compound & symmetry & theory & result \\
\hline
K3Sr3TlP4 & P63mc & ML-r2SCAN+rVV10 and r2SCAN & maximum energy harvesting figure of merit 0.7 GPa \\
SrMn2Cr2Ca2Ge2 & P4mm & ML-DFT (r2SCAN) & average volume per atom 22 Å³ per atom \\
CaRu5Ga6 & Immm & ML-DFT (r2SCAN) & interband ε2 averaged over 800–2500 nm 30 \\
SrSb2Pt21Rh6Se2 & P-3m1 & ML-r2SCAN+rVV10 & vibrational Helmholtz free energy at 1000 K -466 meV per atom \\
Ga4Pt4Zr & I4/mmm & ML-DFT (r2SCAN) & cohesive energy (E_coh) 5.1 eV per atom \\
Sr2NiP2 & C2/m & ML-DFT (r2SCAN) & reflectivity at 550 nm 35 % \\
Ba14NiSn & P-6m2 & ML-DFT (r2SCAN) & absorptive part of the interband relative permittivity at 2 eV 11 \\
CaBe2(PO4)2 & P-1 & ML-DFT (r2SCAN) & mean longitudinal optical phonon energy 71 meV \\
Mg2SnCl6 & P-31m & ML-r2SCAN+rVV10 & density-of-states mass of conduction electrons 2.2 m_e \\
Ca2Zn2Ga2CoAu & P4/mmm & ML-DFT (r2SCAN) & Young modulus 82 GPa \\
MoPd2Si3 & Pmc21 & ML-DFT (r2SCAN) & interband ε2 averaged over 800–2500 nm 15 \\
Dy(OH)2Br & P21/m & ML-hybrid DFT (HSE06) & high-frequency polarizability α∞ 8 Å³ per formula unit \\
SrNi19Sn4Pd8 & Fmmm & ML-DFT (r2SCAN) & electrical resistivity times electron mean free path (ρ·λ) for transport along the best axis 14 ×10⁻¹⁶ Ω m² \\
AgTlF7 & Pnma & ML-r2SCAN shifted to the HSE06 gap & birefringence value (Δn) at λ = 589 nm 0.5 \\
ZrNb2Si & Cmcm & ML-DFT (r2SCAN) & 11 component of the elastic stiffness tensor in Voigt notation 232 GPa \\
Sn2La2O7 & C2 & ML-DFT (r2SCAN) & bandgap pressure coefficient αP 40 meV/GPa \\